ML estimates for possibly hypothetical materials:

compound  method  remark  hole barrier from the first layer into the second [eV]
CaSnO3/SrSn0.75Ti0.25O3 on LSAT(001)  an ML model of a dielectric-dependent hybrid with spin–orbit coupling  this method failed a lab check  -0.26